At the ML-r²SCAN level, LaZnRu [C2/m] shows an unscreened plasma frequency of 3.11 eV.
At the ML-GGA-PBEsol level, monoclinic La₂CoCuAu [P2₁/m] shows a compression modulus of 70 GPa.